Approximate values from a learned model for known or invented materials (not calculations).

With ML-r2SCAN, we obtain for BaMgCO₃F₂ (P-1) (at 300 K) a median mean free path Λ of thermal energy carriers of 9.9 nm.
Calculations on MgSc3Ir4 (R-3m) with ML-r2SCAN yield a degree of spin polarisation at the Fermi energy of 8 %.
Calculations on Ga₃ZnBe₂Sc₃S₁₂ (P1) with ML-r2SCAN yield an intensity of the strongest infrared line of 1256 km/mol.
Calculations on distrontium silicide (100) deposited on tellurium (10-10), lattice match 2 with ML-r²SCAN+rVV10 yield a shortest nearest-neighbour distance across the interface of 2.44 Å.